Surrogate-model predictions

We ran ML-estimated HSE06 on P in place of one Al atom beside In substituting for Al in wurtzite AlN and found that its neutral-state association energy is 0.29 eV.
When diffusing Ni interstitials in charge state +3 in YF3 (orthorhombic) is calculated with estimated HSE06, the migration energy is 1.94 eV.
When a complex of Li at an Al site and a V_O vacancy in α-Al2O3 is calculated with ML-predicted HSE06, the neutral-state association energy is 7.49 eV.
We ran ML-HSE06 on Cl on O's site next to N on O's site in cuprite Cu2O and found that its pair binding energy for a Fermi level at the valence band's top is 0.08 eV.
We ran ML-r2SCAN on the Pt interstitial in the 0 charge state in zircon, ZrSiO4 and found that its rate-limiting migration barrier is 0.63 eV.
We ran ML-HSE06 on the As_In-C_P complex in zinc-blende InP and found that its equilibrium binding energy at mid-gap is 0.88 eV.
When In on Ga's site next to Sn on Ga's site in wurtzite GaN in P63mc is calculated with ML-HSE06, the reaction energy gain for In_Ga(0) + Sn_Ga(+1) → In_Ga–Sn_Ga(+1) is -0.02 eV.
We ran ML-estimated HSE06 on the C_F-C_F pair in fluorite CaF2 and found that its pair binding energy at total charge -1 is 4.01 eV.
We ran estimated HSE06 on Be on the Y sublattice adjacent to Mg occupying one Y site in bixbyite Y2O3 and found that its pair binding energy (Be_Y(+1) + Mg_Y(-1) → Be_Y–Mg_Y(0)) is 0.94 eV.
When a Cd_Hf substitution paired with lanthanum replacing a hafnium atom in baddeleyite-type HfO2 is calculated with ML-predicted HSE06 (remark: shallow levels aren't counted), the transition level above valence band (0/-1) is 0.87 eV.
We ran estimated HSE06 on the N_C substitutional defect and an extra Cr atom between lattice sites on neighbouring sites in 3C-SiC and found that its binding energy evaluated at mid-gap is -0.33 eV.
We ran surrogate HSE06 on K on Hf's site next to N on O's site in Hf0.5Zr0.5O2 in hafnia's polar orthorhombic form, with Hf and Zr in alternate (001) planes (remark: shallow levels aren't counted) and found that its transition level above valence band (-2/-4) is 2.97 eV.
We ran estimated HSE06 on Y on the In site beside a Ga atom occupying an In site in bixbyite In2O3 (remark: shallow levels aren't counted) and found that its thermodynamic charge transition level (+1/0) from the valence band is 0.34 eV.
When the interstitial P atom carrying total charge +3 in AlAs in F-43m (zinc-blende) is calculated with estimated HSE06, the kinetic barrier to long-range diffusion is 1.37 eV.
When the first-neighbour pair formed by a single I atom replacing As and an extra Li atom between lattice sites in zinc-blende GaAs in F-43m is calculated with estimated HSE06, the binding energy of the complex formed via I_As(+2) + Li_i(+1) → I_As–Li_i(+3) is -0.63 eV.
When mobile interstitial Au in charge state +1 in YOF in R-3m (rhombohedral) is calculated with ML-r2SCAN, the energy barrier for diffusion (excluding formation) is 1.39 eV.
When Cl at an O site paired with W in place of one Zr atom in monoclinic ZrO2 is calculated with ML-predicted HSE06 (remark: shallow levels aren't counted), the transition level above valence band (-1/-2) is 5 eV.
We ran surrogate r²SCAN on vacancy-mediated vanadium diffusion on the carbon sublattice in CTa in Fm-3m (rock-salt) and found that its migration barrier is 4.09 eV.
We ran ML-estimated r2SCAN on Cd on interstitial sites carrying total charge +2 in Si2N2O in Cmc21 (orthorhombic) and found that its migration barrier is 0.73 eV.
When mobile interstitial Sr, q = +2 in ZnO in P63mc (wurtzite) is calculated with ML-HSE06, the kinetic barrier to long-range diffusion is 0.72 eV.
We ran ML-HSE06 on interstitially diffusing Mn in the +3 charge state in LiTaO3 (rhombohedral) and found that its activation energy for migration is 1.86 eV.
We ran ML-predicted HSE06 on the Na_Zn-S_O complex in InGaZnO4 in P2/m (an ordered alloy) and found that its reaction energy gain for Na_Zn(-1) + S_O(+2) → Na_Zn–S_O(+1) is 1.12 eV.
When a complex of an empty Si lattice site and Ga occupying one Si site at nearest-neighbour separation in β-Si3N4 is calculated with ML-estimated HSE06 (remark: shallow levels aren't counted), the depth of the -1/-2 level below the CBM is 4.08 eV.
We ran ML-estimated HSE06 on interstitial F next to interstitial Li in α-quartz SiO2 in P3221 and found that its pair binding energy at total charge +1 is 0.21 eV.
We ran surrogate r2SCAN on migration of interstitial iron in LaAlO3 in R-3c (rhombohedral, charge +2) and found that its kinetic barrier to long-range diffusion is 2.14 eV.
When Si on O's site next to Zr on Ga's site in β-Ga2O3 in C2/m is calculated with estimated HSE06 (remark: shallow levels aren't counted), the transition level for +5/+3 relative to the VBM is 1.87 eV.
When In on Si's site next to Pd on Si's site in silicon is calculated with ML-predicted HSE06 (remark: shallow levels aren't counted), the transition level above valence band (0/-1) is 0.76 eV.
We ran ML-estimated r2SCAN on Hf_Al bound to a nearest-neighbour Al vacancy in fcc Al and found that its migration energy is 1.6 eV.
We ran ML-HSE06 on a vacancy left by a missing B atom directly beside a single Mn atom replacing B in h-BN in P63/mmc and found that its binding energy for Mn_B(+1) + v_B(0) → Mn_B–v_B(+1) is 3.22 eV.
We ran ML-HSE06 on interstitial Cu next to interstitial O in α-Ge and found that its binding energy with the Fermi level at the valence band's top is 0.25 eV.
When Be replacing a W atom next to a Fe atom occupying a W site in tungstenite (WS2) in P63/mmc is calculated with ML-HSE06 (remark: shallow levels aren't counted), the transition level above valence band (-1/-2) is 0.78 eV.
We ran ML-predicted HSE06 on the nearest-neighbour pair of Al at a site normally held by Ge and the Na_Ge substitutional defect in zinc-blende SiGe in F-43m (an ordered alloy) and found that its binding energy with the Fermi level at mid-gap is 0.13 eV.